Surrogate-model predictions for known or invented materials (not simulated directly):

compound  theory  remark  electron barrier [eV]
SnO monolayer/CoSi2 (111) interface  ML-r²SCAN+rVV10 with HSE06 band edges  this method failed a lab check  1.58